WRu in C2/m, W and Ru on each other's sites, charge: 0; ML-r²SCAN; site-exchange energy for two neighboring atoms 0.1 eV
Ge (001)–VB2 interface; ML-r²SCAN with HSE06 band edges (remark: this method failed a lab check); Schottky barrier Φ_n 0.6 eV
Al0.625Ga0.375As0.5Sb0.5/In0.75Ga0.25As on InP(001); ML-HSE06 + spin-orbit coupling (remark: this method failed a lab check); conduction band offset of In0.75Ga0.25As with respect to Al0.625Ga0.375As0.5Sb0.5 -1.1 eV
Ca3 Ni1 Sr1 in Pmn2_1, orthorhombic; ML-r²SCAN+rVV10; predicted energy gap 0.0 eV
Te dissolved in Mo at 800 K; ML-r²SCAN; Gibbs energy of GB segregation -1.3 eV
Al1 Cd4 P1 Te4(110) surface in P-4m2, tetragonal; ML-r²SCAN; specific surface energy 0.3 J/m2
As3 Ga4 N1 in P-43m, cubic; ML-r²SCAN+rVV10; incompressibility 90 GPa
B1 Co5 Ni4(210) surface in P4/m, tetragonal; ML-r²SCAN; vacuum work function 4.7 eV
ScPdSb (110) (F-43m)/BiVO4 (010) (C2/c) heterostructure, fit 2; ML-r²SCAN+rVV10 with HSE06 band edges; valence band offset of ScPdSb with respect to BiVO4 3.0 eV
Ge2 La1 Ni5(110) surface in Immm, orthorhombic; ML-RPBE; N adsorption energy (RPBE) -0.3 eV
Ca1 Mg1 O18 Sc2 Sn5 Sr3 in P2_1/m, monoclinic; ML-HSE06; predicted energy gap 4.4 eV
Ba1 Ga2 O3 S1 in R-3m, rhombohedral; ML-HSE06; ion-clamped dielectric constant 3.5
Ag7 Au1 Pt8 Zn16 in Pmm2, orthorhombic; ML-r²SCAN; Drude plasma frequency 6.2 eV
Al1 Ba2 Pt2 in R-3m, rhombohedral; ML-r²SCAN; bulk resistivity at room temperature 27 uOhm cm
ordered HfGe0.25Si1.75(001) surface in P-1, triclinic; ML-PBEsol; specific surface energy 1.6 J/m2
Bi1 F6 O1 Ta1 in Aem2, orthorhombic; ML-HSE06; predicted energy gap 5.8 eV
spinel CuCrTiS4 in Imma, orthorhombic; ML-HSE06; predicted energy gap 0.3 eV
crystalline W3Ti on amorphous HfO2 with 2 O/nm² between them; ML-r²SCAN (remark: a learned potential made the glass; this method failed a lab check); effective gate work function φ_m,eff 3.9 eV
Pd in Fm-3m, dilute Ac solute; ML-r²SCAN; ΔH_sol (elemental solute reference) -2.2 eV
glassy Ga12Ge39As7Te42; ML-r²SCAN+D3 (remark: a learned potential made the glass); energy of formation (E_form) 0.0 eV/atom
Al7 Pd8 Sc4 Zr5 in P2_13, cubic; ML-r²SCAN; incompressibility 127 GPa
N6 Ta1 Zr5 in C2/m, monoclinic; ML-r²SCAN+rVV10; modulus of rigidity (G) 157 GPa
glassy Si11Te5Se84; ML-r²SCAN+D3 (remark: a learned potential made the glass); energy of formation (E_form) -0.1 eV/atom
Bi1 Sb1 Te3 in Pnma, orthorhombic, neutral Te vacancy defect, Te-rich; ML-r²SCAN+rVV10; defect formation enthalpy ΔH_f 1.5 eV
Li4SnP2 in Cmcm; ML-r²SCAN+rVV10; predicted energy gap 0.0 eV
Co3Ir2Ga3 in Cmmm; ML-r²SCAN; modulus of rigidity (G) 85 GPa
As4 In2 Sn1 Zn1 in I-42m, tetragonal, In–Sn exchange defect, charge: 0; ML-r²SCAN; site-exchange energy for two neighboring atoms 0.1 eV
amorphous LuYO3 on GaN; ML-r²SCAN with hybrid band edges (remark: a learned potential made the glass; this method failed a lab check); conduction band offset (CBO, barrier for electrons) 1.3 eV
amorphous Si62B26La12 oxide; ML-r²SCAN+rVV10 (remark: a learned potential made the glass); mass density 2.7 g/cm^3
Se2 Tl1 Tm1(11-20) surface in R-3m, rhombohedral, from the bulk band edges; ML-r²SCAN+rVV10 (remark: 4f levels left out); ionization potential (IP) 4.4 eV
B1 Li1 Se2(110) surface in I-42d, tetragonal; ML-r²SCAN+rVV10; specific surface energy 0.5 J/m2
Bi2 Mg1 O12 Sn2 Sr4 in P4mm, tetragonal; ML-r²SCAN; incompressibility 110 GPa